Approximate values: calculated results with some random noise added.

For the electron Schottky barrier shift ΔφBn for the aluminum dopant replacing silicon at site 3 of atomic plane 2 (coordinated by 4 Si) at the interface between silicon and amorphous Ti0.50Si0.50, wide sample 6, the approximate HSE06 + SOC value is 0.32 eV.
Question: For HfZrO4 (110) (P-1) [baddeleyite (110)]/CaGe2O5 (10-1) (P-1), what is the VBO (HfZrO4 relative to CaGe2O5) in approximate r²SCAN+rVV10 with HSE06 band edges? Answer: about -0.58 eV.
Q: What is the approximate HSE06 hybrid DFT binding energy of the complex (energy released on pairing) for neutral pair from neutral constituents for the Sn–C complex (Sn(C)–C(i)) in C (No. 227) (remark: Sn_C–C_i(0) may not be converged)? A: about 2.6 eV.
Approximate r²SCAN+rVV10 with HSE06 band edges VBO (SbI3 relative to MoS2) for a MoS2/SbI3 heterobilayer (remark: this method failed a lab check: barrier for holes): -0.2 eV.
The entry for vacancy-mediated Sn diffusion on the Al sublattice in Al records the approximate r2SCAN meta-GGA Eb(sol–vac) (attraction positive) as 0.29 eV.
Next is Bi on Ge's site next to Bi on Ge's site in diamond-cubic Ge (Fd-3m), where approximate HSE06 hybrid DFT puts the binding energy of the complex (energy released on pairing) for neutral pair from neutral constituents at about 0.36 eV.
For reference, the approximate HSE06 + SOC CBO (Zn0.625Cd0.375Se relative to Al0.6875Ga0.3125P0.375Sb0.625) for the interface of Al0.6875Ga0.3125P0.375Sb0.625 with Cd0.375Zn0.625Se, strained to InP (110) (remark: this method failed a lab check: barrier for electrons) is -0.74 eV.
Going by approximate HSE06 + SOC, the CBO (Ge relative to ZnS0.6875Te0.3125) for the interface of ZnTe0.3125S0.6875 with Ge, strained to Ge (110) (remark: this method failed a lab check: barrier for electrons) should be 0.1 eV.
Turning to the F–vacancy complex (F(O)–V(Zr)) in baddeleyite (ZrO2) (remark: F_O–v_Zr can rearrange into a lower defect; v_Zr can rearrange into a lower defect), the approximate PBE0 binding energy of the complex (energy released on pairing) for F(O)⁺ + V(Zr)⁴⁻ → (F(O)-V(Zr))³⁻ amounts to 1.37 eV.
Method: approximate r2SCAN meta-GGA; property: E_seg (from bulk Ge); structure: Sb in place of Ge or Si at the interface of Ge on Si(111) (1.95×10¹⁴ per cm²); value: about -0.3 eV.
What does approximate r²SCAN (VASP, unrelaxed) give for the electron Schottky barrier shift ΔφBn of S_Si at the a-Ti0.50Si0.50/Si contact (plane 2, site 1, 4 Si neighbours, sample 14)? -0.3 eV.
